Output of a DFT surrogate for known or invented materials (not first-principles results).

At the ML-DFT (r2SCAN) level, BaPbSi3O9 in P-1 shows a formation energy per atom of -2.68 eV atom⁻¹.